# A fitted model's guesses for known or invented materials

Calculations on SrTcSiS5(100) surface (C2/c) (from the bulk band edges) with ML-r2SCAN+U yield an ionization potential of 5.47 eV.